crystal & space group & method & minimum plasma energy ħω_p [eV] \\
\hline
orthorhombic LaSiGa$_{3}$ & Cmcm & ML-DFT (r2SCAN) & 3.36 \\
hexagonal Ti$_{5}$Ga & P-62m & ML-DFT (r2SCAN) & 2.15 \\
orthorhombic MgNi$_{2}$Ge$_{5}$ & Cmcm & ML-DFT (r2SCAN) & 3.29 \\
La4Zn2Al & R-3m & ML-DFT (r2SCAN) & 2.28 \\